Learned estimates of DFT results for possibly hypothetical materials

When As4Te3Se3 (Cm) is calculated with ML-r2SCAN+rVV10, the lattice vibrational free energy at 50 K is 20.1 meV/atom.